Rough figures, taken from calculations and perturbed at random

Task: estimate the approximate HSE06 result for Al in place of one Si atom paired with a Ni interstitial in diamond cubic Si.
Answer: fixed-charge binding energy for Al_Si(-1) + Ni_i(0) → Al_Si–Ni_i(-1) -0.07 eV

Q: What does approximate HSE06 give for the C vacancy beside B on the C site in 3C-SiC (space group F-43m)?
A: The binding energy (positive if they attract) (B_C(-1) + v_C(+1) → B_C–v_C(0)) is 0.52 eV.

Task: estimate the approximate HSE06 result for the Mn_Ga-V_Ga pair in wurtzite GaN (space group P63mc).
Answer: binding energy (positive if they attract) (Mn_Ga(+1) + v_Ga(0) → Mn_Ga–v_Ga(+1)) 0.84 eV

Q: What does approximate HSE06 give for C on N's site next to Si on B's site in BN (space group F-43m)?
A: The binding energy (positive if they attract) (C_N(-1) + Si_B(+1) → C_N–Si_B(0)) is 1.21 eV.